Surrogate-model predictions

cubic GaSb(110) on tetragonal CuAlS2(110) | surrogate r2SCAN+rVV10 | interface separation energy 0.47 J m⁻²